Ti-terminated PbTiO3(100) (tetragonal perovskite type) covered by La(001)
functional: ML-r2SCAN+rVV10 with HSE06 band edges
electron barrier: 0.22 eV